Machine-learning estimates, not calculations

{"compound": "cubic LaZn(110)/tetragonal Nb5Te4(110)", "method": "ML-r2SCAN+rVV10", "work of separation W_sep [J m-2]": 1.35}
{"compound": "cubic ThN(100)/cubic TbHg(111)", "method": "ML-r2SCAN+rVV10", "work of separation W_sep [J m-2]": 2.01}
{"compound": "Cmcm CaAg(001) on I4/mcm Ta2B(001)", "method": "ML-r2SCAN+rVV10", "work of separation W_sep [J m-2]": 2.32}
{"compound": "β-DyH2(111)/triclinic In4Sn3O12(01-1)", "method": "ML-r2SCAN+rVV10", "remark": "this method failed a lab check: work of separation", "work of separation W_sep [J m-2]": 2.76}
{"compound": "orthorhombic FeP2(101)/half-Heusler YNiSb(100)", "method": "ML-r2SCAN+rVV10", "work of separation W_sep [J m-2]": 2.42}
{"compound": "tetragonal Nb3Si2(110)/hexagonal WC(10-10)", "method": "ML-r2SCAN+rVV10", "work of separation W_sep [J m-2]": 4.78}
{"compound": "tetragonal ZnGeP2(100)/tetragonal Cu2ZnGeS4(001)", "method": "ML-r2SCAN+rVV10", "work of separation W_sep [J m-2]": 1.52}
{"compound": "body-centered cubic W(110)/cubic YZn(100)", "method": "ML-r2SCAN+rVV10", "work of separation W_sep [J m-2]": 3.83}
{"compound": "orthorhombic CaAg(001)/orthorhombic Rb2PtS2(011)", "method": "ML-r2SCAN+rVV10", "remark": "this method failed a lab check: work of separation", "work of separation W_sep [J m-2]": 0.58}
{"compound": "hexagonal YSi2(10-10)/body-centered cubic Li(111)", "method": "ML-r2SCAN+rVV10", "work of separation W_sep [J m-2]": 1.95}
{"compound": "Pm-3m YMg(100) on P-31m SrSb2O6(10-12)", "method": "ML-r2SCAN+rVV10", "remark": "this method failed a lab check: work of separation", "work of separation W_sep [J m-2]": 4.11}
{"compound": "rhombohedral Ni3S2(10-11)/rhombohedral LaCuO2(01-12)", "method": "ML-r2SCAN+rVV10", "remark": "this method failed a lab check: work of separation", "work of separation W_sep [J m-2]": 0.89}
{"compound": "cubic LaTe(100)/ferroelectric orthorhombic HfO2(100)", "method": "ML-r2SCAN+rVV10", "remark": "this method failed a lab check: work of separation", "work of separation W_sep [J m-2]": 0.99}
{"compound": "cubic TmAu(111)/tetragonal ZrSiS(001)", "method": "ML-r2SCAN+rVV10", "work of separation W_sep [J m-2]": 1.62}
{"compound": "P4/mbm Hf3Ge2(110) on P-3m1 MgI2(0001)", "method": "ML-r2SCAN+rVV10", "remark": "this method failed a lab check: work of separation", "work of separation W_sep [J m-2]": 0.34}
{"compound": "tetragonal Zr5Te4(110)/rhombohedral TlBiS2(01-12)", "method": "ML-r2SCAN+rVV10", "remark": "this method failed a lab check: work of separation", "work of separation W_sep [J m-2]": 0.67}
{"compound": "Pa-3 RuSe2(100) on Pnma LaInO3(100)", "method": "ML-r2SCAN+rVV10", "work of separation W_sep [J m-2]": 0.8}
{"compound": "hexagonal Ti(10-10)/trigonal Ni2In3(10-10)", "method": "ML-r2SCAN+rVV10", "work of separation W_sep [J m-2]": 3.68}
{"compound": "cubic C(110)/monoclinic ZrSe3(001)", "method": "ML-r2SCAN+rVV10", "work of separation W_sep [J m-2]": 0.41}
{"compound": "hexagonal Co(10-10)/L12 NbRh3(110)", "method": "ML-r2SCAN+rVV10", "work of separation W_sep [J m-2]": 5.07}
{"compound": "Pm-3m HfRu(100) on Fm-3m TaC(100)", "method": "ML-r2SCAN+rVV10", "work of separation W_sep [J m-2]": 5.3}
{"compound": "AlB2-type YbSi2(10-11)/tetragonal Mn2Au(103)", "method": "ML-r2SCAN+rVV10", "work of separation W_sep [J m-2]": 2.23}
{"compound": "tetragonal FePd(001)/orthorhombic Pd7Se4(010)", "method": "ML-r2SCAN+rVV10", "work of separation W_sep [J m-2]": 3.19}
{"compound": "monoclinic Pt3Si(10-1)/rhombohedral BaTiO3(11-20)", "method": "ML-r2SCAN+rVV10", "remark": "this method failed a lab check: work of separation", "work of separation W_sep [J m-2]": 1.42}